Surrogate-model predictions

With ML-estimated r2SCAN+rVV10, we obtain for TaSe$_{3}$(10$\bar{1}$) [P2$_{1}$/m] grown on MgCl$_{2}$(0001) [P$\bar{3}$m1] (remark: this method failed a lab check: work of separation) a W$_{sep}$ of 0.17 J m-2.
With ML-estimated r2SCAN+rVV10, we obtain for IrGe(011) [Pnma] grown on Pd(110) [Fm$\bar{3}$m] a W$_{sep}$ of 3.21 J m-2.
Calculations on SrMoO$_{4}$(001) [I4$_{1}$/a] grown on Ca$_{4}$Sb$_{2}$O(001) [I4/mmm] with ML-estimated r2SCAN+rVV10 yield a W$_{sep}$ of 0.49 J m-2.
Calculations on Pnma ZrPtGe(001) on I41/amd TiO2(101) with ML-estimated r2SCAN+rVV10 (remark: this method failed a lab check: work of separation) yield a W$_{sep}$ of 1.12 J m-2.
With ML-estimated r2SCAN+rVV10, we obtain for Sm(0001) [P6$_{3}$/mmc] grown on YAg(110) [Pm$\bar{3}$m] a W$_{sep}$ of 2.05 J m-2.
With ML-estimated r2SCAN+rVV10, we obtain for BaTiO$_{3}$(11$\bar{2}$0) [R3m] grown on HgCdTe$_{2}$(100) [P$\bar{4}$m2] [zincblende (110)] a W$_{sep}$ of 0.43 J m-2.
With ML-estimated r2SCAN+rVV10, we obtain for HoMg(100) [Pm$\bar{3}$m] grown on Ni$_{2}$Ge(100) [Pnma] a W$_{sep}$ of 3.48 J m-2.
Calculations on Pm-3m ErMg(111) on C2/m NbSb2(10-1) with ML-estimated r2SCAN+rVV10 yield a W$_{sep}$ of 2.45 J m-2.